Approximate values from a learned model for possibly hypothetical materials (not first-principles results)

Q: What does ML-r²SCAN+rVV10 give for monoclinic Ca₂GeP₂ in P2₁/c?
A: The bulk modulus B is 56 GPa.

Q: What does ML-r2SCAN give for trigonal ordered Ba₀.₅Sr₀.₅AlAu₂ in P-3?
A: The bulk modulus B is 57 GPa.

Task: estimate the ML-r²SCAN+rVV10 result for Te3FrIn in Cmcm.
Answer: bulk modulus B 17.0 GPa

Task: estimate the ML-r²SCAN+rVV10 result for C32H32N2O4S4 in P-1.
Answer: bulk modulus B 12.7 GPa

Q: What does ML-r2SCAN give for BaYMgZn in P4mm?
A: The bulk modulus B is 30.6 GPa.

Task: estimate the ML-r2SCAN result for cubic Mg₄Li₁₆SeO₃ in P-43m.
Answer: bulk modulus B 27.5 GPa

Q: What does ML-r²SCAN+D4 give for orthorhombic Sn₃CsTeSe₂ in Pmn2₁?
A: The bulk modulus B is 22.2 GPa.

Q: What does ML-r2SCAN give for trigonal PtPdMo in P3m1?
A: The bulk modulus B is 256 GPa.